Approximate values: calculated results with some random noise added.

According to approximate r²SCAN, the shift of the band offsets (In0.5Ga0.5P less GaAs) for N in place of As or P at the interface of In0.5Ga0.5P on GaAs(001) (0.78×10¹⁴ per cm²) equals about -0.01 eV.
Going by approximate HSE, the shift of the band offsets (InAs less GaSb) for Sc in place of Ga at the interface of InAs on GaSb(001) (1.33×10¹⁴ per cm²) should be about -0.05 eV.
In the case of H_i at the Al0.25Ga0.75N/GaN(0001) heterointerface (areal density 2.85 × 10¹⁴ cm⁻²), the shift of the band offsets (Al0.25Ga0.75N less GaN) from approximate r²SCAN is about -0.07 eV.
Within the approximate HSE approximation, the shift of the band offsets (In0.5Al0.5P less In0.5Ga0.5P) for the In0.5Al0.5P/In0.5Ga0.5P(001) heterostructure with an interfacial P atom replaced by N (areal density 1.55 × 10¹⁴ cm⁻²) takes the value about 0.02 eV.
Result for lead substituted for germanium or silicon at the interface of Si0.5Ge0.5 grown on Si(001) (areal density 1.69 × 10¹⁴ cm⁻²) (remark: the alloy is an ordered stand-in), approximate r²SCAN level, shift of the band offsets (Si0.5Ge0.5 less Si): about -0.02 eV.
At the approximate HSE level, the shift of the band offsets (Si0.75Ge0.25 less Si) for nitrogen substituted for germanium or silicon at the interface of Si0.75Ge0.25 grown on Si(001) (areal density 1.69 × 10¹⁴ cm⁻²) (remark: another sort of site lies lower; the alloy is an ordered stand-in; a nearly equal site gives another shift) is 0.05 eV.
With the approximate HSE functional, the shift of the band offsets (In0.5Al0.5As less InP) for As- or P-site Sb at the In0.5Al0.5As-on-InP(001) interface (areal density 1.43 × 10¹⁴ cm⁻²) works out to about -0.01 eV.
For Pb in place of Ge or Si at the interface of Si0.75Ge0.25 on Si(001) (0.84×10¹⁴ per cm²) (remark: the alloy is an ordered stand-in), approximate r²SCAN gives the shift of the band offsets (Si0.75Ge0.25 less Si) as 0.02 eV.
